formula & space group & case & functional & result \\
\hline
orthorhombic AgCTi$_2$(001) & Cmcm, No. 63 & - & an ML model of the study of adsorption in HSE06+D4 (starting from r2SCAN's structures) & energy of adsorption of CH$_3$ from the D4-corrected HSE06 hybrid functional -0.3 eV \\
ZnHfN & P3 & (0001) surface & ML-RPBE & DFT-RPBE adsorption energy E$_{ads}$ of H -0.2 eV \\
Co3Ir5 & Amm2 & (001) surface & an ML model of the study of adsorption in HSE06+D4 (starting from r2SCAN's structures) & H* adsorption energy ΔE$_{ads}$ (hybrid DFT, HSE06+D4) -0.8 eV \\
orthorhombic MgO$_8$P$_2$Ti(100) & Pmc2$_1$, No. 26 & - & ML-r²SCAN & ΔE_Cl* (r2SCAN) 0.5 eV \\
Hf5Sn3B & P63/mcm & (10-10) surface & an ML model of the study of adsorption in HSE06+D4 (starting from r2SCAN's structures) & F* adsorption energy ΔE$_{ads}$ (hybrid DFT, HSE06+D4) -2.5 eV \\
trigonal C$_2$ThTi$_3$(10$\bar{1}$1) & P$\bar{3}$m1, No. 164 & - & ML-r²SCAN & ΔE_F* (r2SCAN) -3.2 eV \\
rhombohedral CaCoGa$_2$(0001) & R$\bar{3}$m, No. 166 & - & an ML model of the study of adsorption in HSE06 (starting from r2SCAN's structures) & HSE06 ΔE$_{ads}$(O) -1.8 eV \\
orthorhombic Cs$_3$VO$_4$ (cesium orthovanadate) & Pmn2$_1$, No. 31 & (010) slab & ML-RPBE & CO adsorption energy (RPBE) -0.4 eV \\
monoclinic Fe$_2$O$_4$Sr(10$\bar{1}$) & P2$_1$, No. 4 & - & ML-RPBE & COOH adsorption energy (RPBE) -0.4 eV \\
orthorhombic Ca$_2$Mg$_{17}$(110) & Pbcn, No. 60 & - & ML-RPBE & DFT-RPBE adsorption energy E$_{ads}$ of Cl -2.2 eV \\
cubic Gd$_3$MgO(111) & Pm$\bar{3}$m, No. 221 & - & ML-RPBE & DFT-RPBE adsorption energy E$_{ads}$ of H -0.8 eV \\
tetragonal AgBFe$_2$(110) & I$\bar{4}$, No. 82 & - & ML-RPBE & DFT-RPBE adsorption energy E$_{ads}$ of H -0.3 eV \\
Y2Be17 & R-3m & (0001) surface & ML-RPBE & DFT-RPBE adsorption energy E$_{ads}$ of H -0.8 eV \\
trigonal Bi$_5$Ge$_2$(0001) & P$\bar{3}$m1, No. 164 & - & ML-RPBE & OOH adsorption energy (RPBE) 4.0 eV \\
monoclinic C$_3$SeY$_2$(10$\bar{1}$) & C2/m, No. 12 & - & an ML model of the study of adsorption in HSE06+D4 (starting from r2SCAN's structures) & S* adsorption energy ΔE$_{ads}$ (hybrid DFT, HSE06+D4) -0.9 eV \\
hexagonal CuPrZn(11$\bar{2}$0) & P6$_3$/mmc, No. 194 & - & ML-RPBE & DFT-RPBE adsorption energy E$_{ads}$ of C 2.5 eV \\